Calculated results with some random noise added

compound	space group	system	functional	remark	result
hafnon (hafnium silicate)	-	pair made of a B dopant on a Si site and a P dopant on a Si site	approximate HSE06	-	binding energy Eb (positive means attraction) for B_Si⁺ + P_Si⁺ -> (B_Si–P_Si)²⁺ -0.26 eV
ferroelectric orthorhombic hafnium oxide	-	pair made of a Ta dopant on a Hf site and an Y dopant on a Hf site	approximate HSE06	some electrons of Ta_Hf–Y_Hf(-4) may be the host's own; some electrons of Ta_Hf–Y_Hf(-5) may be the host's own; Ta_Hf–Y_Hf(-5) may not be converged	transition level ε(4−/5−) measured from the VBM 5.74 eV
monoclinic IGZO	P2/m	pair made of a Sn dopant on a Ga site and a H interstitial, chemically ordered alloy	approximate HSE06	-	transition level ε(2+/0) measured from the VBM 2.97 eV
zircon-type ZrSiO4	I41/amd	La interstitial migration, 3+ charge state	approximate r2SCAN	In r2SCAN a form with the displaced host atom further from the guest, or the host further rearranged, lies up to 0.2 eV below the lowest compact form	ΔEm ([0 0 1] direction) 1.62 eV
hexagonal boron nitride	-	pair made of a Si dopant on a B site and a B monovacancy	approximate HSE06	v_B can rearrange into a lower defect	binding energy Eb (positive means attraction) for Si_B⁺ + V_B⁻ -> (Si_B–V_B)⁰ 2.48 eV
4H-silicon carbide	-	pair made of a P dopant on a Si site and a P dopant on a Si site	approximate HSE06	-	transition level ε(+/0) measured from the VBM 3.15 eV
alpha-quartz GeO2	P3121	vacancy of O next to interstitial H	approximate HSE06	v_O–H_i(+3) may not be converged	transition level ε(3+/+) measured from the VBM 1.78 eV
fluorite-type calcium fluoride	Fm-3m	Co interstitial migration, 2+ charge state, unpaired electrons: 3	approximate r2SCAN	By the program's test, r2SCAN's top is a crossing of two electronic states, and not a smooth saddle	migration energy (Em) for three-dimensional transport 3.06 eV